Q: What does ML-DFT-r2SCAN give for Cl8 Se1 Si7 in Cmme, #67?
A: The hole effective mass m$_{h}$* is 0.9 m_e.

Q: What does ML-r2SCAN+rVV10 give for a Ba$_{3}$Nb$_{2}$O$_{8}$(0001)/Ba$_{2}$HfS$_{4}$(001) stack (remark: this method failed a lab check)?
A: The ideal work of separation (W$_{sep}$) is 0.6 J/m^2.

Task: estimate the ML-r2SCAN+U result for Ag1 F4 Ni1 in P2$_{1}$/c, #14.
Answer: hole effective mass m$_{h}$* 6 m_e

Task: estimate the ML-DFT-r2SCAN result for Ge4 La2 Pd3 Zn1 in R-3m, #166.
Answer: predicted bandgap 0.0 eV